TeAs3 (Pmm2) | ML-DFT-r2SCAN | reflectivity for light of wavelength 450 nm: 76.5 %